Learned estimates of DFT results:

Q: What does ML-r²SCAN give for calcium nickel antimonide (CaNiSb6) [No. 187]?
A: The resistivity ρ at 300 K is 57 micro-ohm cm.

Task: estimate the ML-r²SCAN result for manganese niobium nickel germanide (MnNbNiGe) [No. 119].
Answer: resistivity ρ at 300 K 57 micro-ohm cm